LiScRh₄O₈ (space group F4̄3m, no. 216), at 300 K by ML-r2SCAN => lattice thermal conductivity κ_pure of isotopically pure material 33 W/(m·K)
Ca₄Ru₂O₉ (space group P1, no. 1), at 300 K by ML-r2SCAN => lattice thermal conductivity κ_pure of isotopically pure material 3.04 W/(m·K)
CsTaI3 (space group P63/mmc), at 300 K by ML-r2SCAN+U+rVV10 => lattice thermal conductivity κ_pure of isotopically pure material 0.68 W/(m·K)
Mg₁₅GeSe₈S₈ (space group Fmm2, no. 42) by ML-r2SCAN+rVV10 => average LTC at 300 K excluding isotope scattering, from r2SCAN Boltzmann transport calculations 5.8 W/(m·K)
Mg₄Se₃Te (space group I4̄2m, no. 121), temperature: 300 by ML-r2SCAN+rVV10 => average LTC at 300 K excluding isotope scattering, from r2SCAN Boltzmann transport calculations 11.8 W/(m·K)
CsTaWO₆ (space group Ima2, no. 46), at 300 K by ML-r2SCAN => lattice thermal conductivity κ_pure of isotopically pure material 2.03 W/(m·K)
Ba₂Cu₂ThS₅ (space group C2/m, no. 12) by ML-r2SCAN+rVV10 => average LTC at 300 K excluding isotope scattering, from r2SCAN Boltzmann transport calculations 2.31 W/(m·K)
In₃GaP₄ (space group I4̄2m, no. 121), temperature: 300 by ML-r2SCAN => average LTC at 300 K excluding isotope scattering, from r2SCAN Boltzmann transport calculations 45 W/(m·K)
Sr₅Au₂O₈ (space group I4/mmm, no. 139), at 300 K by ML-r2SCAN => lattice thermal conductivity κ_pure of isotopically pure material 4.6 W/(m·K)
B₄As₂O₉ (space group Pbam, no. 55), at 300 K by ML-r2SCAN => lattice thermal conductivity κ_pure of isotopically pure material 5.0 W/(m·K)
NiTa₂O₆ (space group Pm, no. 6), at 300 K by ML-r2SCAN+U => lattice thermal conductivity κ_pure of isotopically pure material 6.2 W/(m·K)
La₂CdMnO₆ (space group R32, no. 155), at 300 K by ML-r2SCAN+U => lattice thermal conductivity κ_pure of isotopically pure material 1.87 W/(m·K)
CaFe₂O₄ (space group P2₁/m, no. 11) by ML-r2SCAN => average LTC at 300 K excluding isotope scattering, from r2SCAN Boltzmann transport calculations 8.1 W/(m·K)
Al(N₃)₃ (space group I4̄, no. 82), at 300 K by ML-r2SCAN => lattice thermal conductivity κ_pure of isotopically pure material 1.40 W/(m·K)
HgZn₃Te₄ (space group P4̄3m, no. 215), at 300 K by ML-r2SCAN+rVV10 => lattice thermal conductivity κ_pure of isotopically pure material 3.10 W/(m·K)
BiErO3 (space group Pnma), at 300 K by ML-r2SCAN => lattice thermal conductivity κ_pure of isotopically pure material 3.6 W/(m·K)
LiMgCl3 (space group C2/m), temperature: 300 by ML-r2SCAN => average LTC at 300 K excluding isotope scattering, from r2SCAN Boltzmann transport calculations 2.17 W/(m·K)
Na₃PdSc₃O₈ (space group R3̄m, no. 166), at 300 K by ML-r2SCAN => lattice thermal conductivity κ_pure of isotopically pure material 7.7 W/(m·K)
Mg₃Sb₂ (space group C2/m, no. 12), at 300 K by ML-r2SCAN+rVV10 => lattice thermal conductivity κ_pure of isotopically pure material 0.91 W/(m·K)
Al₂SeO₆ (space group P321, no. 150) by ML-r2SCAN => average LTC at 300 K excluding isotope scattering, from r2SCAN Boltzmann transport calculations 19.3 W/(m·K)
RhGaO₃ (space group P6₃/mmc, no. 194) by ML-r2SCAN => average LTC at 300 K excluding isotope scattering, from r2SCAN Boltzmann transport calculations 64 W/(m·K)
Ca₃Ti₂Mn₂O₈ (space group P6₃mc, no. 186), at 300 K by ML-r2SCAN+U => lattice thermal conductivity κ_pure of isotopically pure material 4.0 W/(m·K)
Cs6Sr4GeCl16 (space group P3), at 300 K by ML-r2SCAN+rVV10 => lattice thermal conductivity κ_pure of isotopically pure material 0.39 W/(m·K)
Ba6Sn7S20 (space group P-31m) by ML-r2SCAN+rVV10 => average LTC at 300 K excluding isotope scattering, from r2SCAN Boltzmann transport calculations 1.41 W/(m·K)
CuAlTe₂ (space group Pna2₁, no. 33), at 300 K by ML-r2SCAN+rVV10 => lattice thermal conductivity κ_pure of isotopically pure material 9.1 W/(m·K)
BaCu₂SnS₄ (space group P3₁21, no. 152), at 300 K by ML-r2SCAN => lattice thermal conductivity κ_pure of isotopically pure material 1.85 W/(m·K)
Be₂SiSO₃ (space group P4̄2m, no. 111), temperature: 300 by ML-r2SCAN => average LTC at 300 K excluding isotope scattering, from r2SCAN Boltzmann transport calculations 74 W/(m·K)
K2NaAlAs2 (space group Ibam), at 300 K by ML-r2SCAN+rVV10 => lattice thermal conductivity κ_pure of isotopically pure material 2.56 W/(m·K)
BaAg₂SnS₄ (space group C222₁, no. 20), at 300 K by ML-r2SCAN+rVV10 => lattice thermal conductivity κ_pure of isotopically pure material 0.75 W/(m·K)
Ba2NdNbO6 (space group P-1), at 300 K by ML-r2SCAN => lattice thermal conductivity κ_pure of isotopically pure material 1.24 W/(m·K)
ZnBeS₂ (space group Pmn2₁, no. 31), temperature: 300 by ML-r2SCAN+rVV10 => average LTC at 300 K excluding isotope scattering, from r2SCAN Boltzmann transport calculations 23.5 W/(m·K)
GaNb₃O₉ (space group P2₁/m, no. 11) by ML-r2SCAN => average LTC at 300 K excluding isotope scattering, from r2SCAN Boltzmann transport calculations 3.2 W/(m·K)